Learned estimates of DFT results for real and hypothetical materials (not simulated directly).

We ran ML-r2SCAN+rVV10 on a film of Ta(110) on CuAl2-type W2B(101) (remark: this method failed a lab check) and found that its work of separation W_sep is 5.5 J m-2.
When Si0.75Al0.16B0.09O1.875 glass is calculated with ML-r2SCAN+rVV10 (remark: a learned potential made the glass), the Young's modulus is 66 GPa.
When silver gold sulfide (Ag3AuS2) (Ibam) (temperature: 300) is calculated with ML-DFT (r2SCAN), the direction-averaged phonon thermal conductivity of the isotopically pure crystal at room temperature from the Boltzmann transport equation with r2SCAN is 0.6 W/m·K.
When a substitutional Sb impurity at the Sn site in ordered BeSn0.5Ge0.5As2 (I-4) (in the growth limit that most favours this defect) is calculated with ML-r2SCAN with HSE06 band edges (remark: further charges may be stable), the formation energy ΔE_f with the Fermi level at the center of the bandgap is 0.8 eV.
When the Re(10-10)/1L GeSe contact is calculated with ML-r2SCAN+rVV10, the work of separation without relaxation is 3.9 J m-2.
When the junction between In0.375Al0.0625Ga0.5625As and InP grown on GaAs(001) is calculated with ML-HSE06 + spin-orbit coupling (remark: this method failed a lab check), the CBO (InP − In0.375Al0.0625Ga0.5625As) is 0.1 eV.
When La8Zn7C8Sb (Cmcm) is calculated with ML-DFT (r2SCAN), the formation energy from the elements is -0.4 eV per atom.
We ran ML-hybrid DFT (HSE06) on magnesium nickel scandium oxide (MgNiSc2O5) (Pbam) and found that its predicted E_g is 4.6 eV.
We ran ML-r2SCAN+rVV10 on a film of TiN(001) on MnP-type NiSi(111) (remark: this method failed a lab check) and found that its work of separation W_sep is 1.9 J m-2.
When HgIn2Te4 (I-4) is calculated with ML-hybrid DFT (HSE06), the high-frequency dielectric constant ε_∞ is 9.
We ran ML-r2SCAN+U on the (10-2) face of cesium scandium oxide (Cs2Sc4O7) (P2_1/c) (from the bulk band edges) and found that its ionisation energy is 4.2 eV.
We ran ML-DFT (r2SCAN) on Y2Mn2La2C (C2/m) and found that its K_0 is 45 GPa.
We ran ML-HSEsol on ScSbTe3 (R3m) and found that its predicted E_g is 0.9 eV.
We ran ML-r2SCAN+rVV10 on Hf0.32Ti0.29Al0.26Sr0.13O1.74 glass (remark: a learned potential made the glass) and found that its Young's modulus is 120 GPa.
When the (111) face of magnesium lead oxide (Mg2PbO4) (Pbam) is calculated with ML-DFT (r2SCAN), the ionisation energy is 6.2 eV.
When ZnO(000-1) with a WNi4 overlayer is calculated with ML-r2SCAN with HSE06 band edges (remark: this method failed a lab check), the n-SBH is 0.1 eV.